Machine-learning estimates, not calculations

Q: What does surrogate r2SCAN+rVV10 give for bcc W (111) with a FeCo (110) overlayer?
A: The work of separation is 4.81 J m⁻².

Q: What does surrogate r2SCAN+rVV10 give for Li (100) with a Ta₅Si₃ (211) overlayer?
A: The work of separation is 2.2 J m⁻².

Q: What does surrogate r2SCAN+rVV10 give for Pnma Ru4Si3(001) on Cmc21 Zn2PN3(100) (remark: this method failed a lab check: work of separation)?
A: The work of separation is 1.79 J m⁻².

Task: estimate the surrogate r2SCAN+rVV10 result for I-43d Cu15Si4(110) on Pm-3m TbZn(110).
Answer: work of separation 2.75 J m⁻²

Task: estimate the surrogate r2SCAN+rVV10 result for ZrB₂ (101̄1) with a NdCd (110) overlayer.
Answer: work of separation 2.51 J m⁻²

Task: estimate the surrogate r2SCAN+rVV10 result for Mo₃Ge (100) with a β-W (100) overlayer.
Answer: work of separation 6.42 J m⁻²

Task: estimate the surrogate r2SCAN+rVV10 result for Im-3m Li(100) on Pm-3m TmMg(100).
Answer: work of separation 1.46 J m⁻²

Task: estimate the surrogate r2SCAN+rVV10 result for HoNiSb (110) with a NbSe₂ (0001) overlayer (remark: this method failed a lab check: work of separation).
Answer: work of separation 1.39 J m⁻²

Q: What does surrogate r2SCAN+rVV10 give for NaInSe₂ (101̄4) with a Re (101̄0) overlayer (remark: this method failed a lab check: work of separation)?
A: The work of separation is 1.91 J m⁻².

Task: estimate the surrogate r2SCAN+rVV10 result for WSe₂ (0001) with a Ba₃MgNb₂O₉ (011̄1) overlayer.
Answer: work of separation 0.53 J m⁻²

Q: What does surrogate r2SCAN+rVV10 give for LiBr (110) with an AlGaN₂ (100) [wurtzite (11-20)] overlayer?
A: The work of separation is 0.9 J m⁻².

Task: estimate the surrogate r2SCAN+rVV10 result for Zr (0001) with an AuSn (101̄1) overlayer.
Answer: work of separation 2.96 J m⁻²

Q: What does surrogate r2SCAN+rVV10 give for P4/mmm MnPt(001) on P-42m AgIn5Se8(001) (remark: this method failed a lab check: work of separation)?
A: The work of separation is 1.81 J m⁻².

Task: estimate the surrogate r2SCAN+rVV10 result for monoclinic HfO₂ (101̄) with a CrB (111) overlayer (remark: this method failed a lab check: work of separation).
Answer: work of separation 1.9 J m⁻²

Q: What does surrogate r2SCAN+rVV10 give for KSmS₂ (0001) with a WSi₂ (101) overlayer (remark: this method failed a lab check: work of separation)?
A: The work of separation is 0.3 J m⁻².

Q: What does surrogate r2SCAN+rVV10 give for Cmcm NiB(010) on P6/mmm YbSi2(10-11)?
A: The work of separation is 2.1 J m⁻².

Q: What does surrogate r2SCAN+rVV10 give for BaSb₂O₆ (112̄0) with a Hf (0001) overlayer (remark: this method failed a lab check: work of separation)?
A: The work of separation is 4.96 J m⁻².

Task: estimate the surrogate r2SCAN+rVV10 result for YCuS₂ (001) with a WC (101̄1) overlayer (remark: this method failed a lab check: work of separation).
Answer: work of separation 1.43 J m⁻²

Q: What does surrogate r2SCAN+rVV10 give for P4/mbm Mo3B2(110) on Fm-3m Pt(111)?
A: The work of separation is 5.32 J m⁻².

Q: What does surrogate r2SCAN+rVV10 give for HoMg (100) with a TiSi₂ (001) [Cmcm] overlayer?
A: The work of separation is 2.66 J m⁻².

Q: What does surrogate r2SCAN+rVV10 give for F-43m AlP(110) on P-3m1 CaI2(0001)?
A: The work of separation is 0.19 J m⁻².

Q: What does surrogate r2SCAN+rVV10 give for Si₂N₂O (110) with a LiTl (110) overlayer (remark: this method failed a lab check: work of separation)?
A: The work of separation is 1.86 J m⁻².

Task: estimate the surrogate r2SCAN+rVV10 result for P-3m1 Ti2O(0001) on R-3m Bi4Se3(0001).
Answer: work of separation 2.85 J m⁻²

Q: What does surrogate r2SCAN+rVV10 give for Sr₃V₂O₈ (011̄2) with a Zn₂PN₃ (100) overlayer?
A: The work of separation is 1.09 J m⁻².

Task: estimate the surrogate r2SCAN+rVV10 result for I4/mcm Zr2Ni(101) on I4/mmm Sr4P2O(001) (remark: this method failed a lab check: work of separation).
Answer: work of separation 1.44 J m⁻²

Task: estimate the surrogate r2SCAN+rVV10 result for LaRh₂ (111) with a V₅Si₃ (101) overlayer.
Answer: work of separation 3.6 J m⁻²

Task: estimate the surrogate r2SCAN+rVV10 result for a Pt₃Sn (111)/Sr-terminated SrSnO₃ (010) stack (remark: this method failed a lab check: a work of adhesion's change between two substrates).
Answer: work of separation 1.23 J m⁻²

Task: estimate the surrogate r2SCAN+rVV10 result for ThGe (100) with a ScNi₂ (100) overlayer.
Answer: work of separation 2.67 J m⁻²

Q: What does surrogate r2SCAN+rVV10 give for MoN (101̄0) with a ScSb (100) overlayer?
A: The work of separation is 1.88 J m⁻².

Q: What does surrogate r2SCAN+rVV10 give for P21/m NbSe3(001) on C2/m Ni3Sn4(20-1)?
A: The work of separation is 0.94 J m⁻².

Q: What does surrogate r2SCAN+rVV10 give for I4/mcm Co2B(101) on P6/mmm LaGa2(10-12)?
A: The work of separation is 2.77 J m⁻².

Task: estimate the surrogate r2SCAN+rVV10 result for Fm-3m Pd(110) on P6222 NbSi2(0001).
Answer: work of separation 4.26 J m⁻²